Approximate values from a learned model for known or invented materials.

[ML-DFT-r2SCAN] cubic Y₉Ti₃Al₁₂Ge₂ in F4̄3m, no. 216: electrical resistivity at 300 K = 166 μΩ cm